Estimates, from a fitted model

compound | ML-estimated atomic volume [Å³/atom]
CsYH2C2SO9 13.63
NaH5C6VO3 10.82
Rb4LiBS4 28.5
Cu2Ti2Pr2Ca2S11 20.3
Cd2Mo2H10CBr2O11 11.91
SrNi1.9Rh0.1Ge2 17.96
Mo2Zr3CeCa6O18 12.84
YFe0.95Co0.05Ge2O7 12.25
ZnGd2Na2Si4O12Br2 14.86
MgF3Pd 11.99
CaGa2CoNi13 12.28
TlRbC4N4 (I41/a, No. 88) 22.2
Cu2Sr2Te2P2O13 13.32
Ca2LiCN2Cl3 (Fd-3m, No. 227) 18.58
TaBaN2 16.49
MnC2S2O8F2 13.88
F6K2LiY 14.59
Dy4AlZr2Si4 20.9
Tm0.04Bi1.96P3Se9 26.7
Hg3Zn0.92Cd0.08Te4 32.3
SrMgIr 23.2
SrC6Cl4O2 18.04
NbKS3 23.8
TiMg3 20.9